Surrogate-model predictions

compound & system & functional & result \\
\hline
ferroelectric orthorhombic hafnium(IV) oxide & Lu$_\text{Hf}$-Re$_\text{Hf}$ complex & ML-estimated DFT-HSE06 & binding energy of the complex for Lu$_\text{Hf}$ (q = -1) + Re$_\text{Hf}$ (q = -2) -> (Lu$_\text{Hf}$-Re$_\text{Hf}$) (q = -3) (> 0 is attractive) -0.16 eV \\
4H-carborundum & C$_\text{Si}$-Ti$_\text{Si}$ complex & surrogate DFT-HSE06 & binding energy of the complex for C$_\text{Si}$ (q = 0) + Ti$_\text{Si}$ (q = -1) -> (C$_\text{Si}$-Ti$_\text{Si}$) (q = -1) (> 0 is attractive) 0.26 eV \\